PbTiSnO6 (space group P-1), (10-1) surface, from the bulk band edges; ML-HSE06; IP: 8.45 eV
RbGd2H2S2 (space group P63/mmc), (10-11) surface; ML-rev-vdW-DF2; γ_surf: 0.71 J/m^2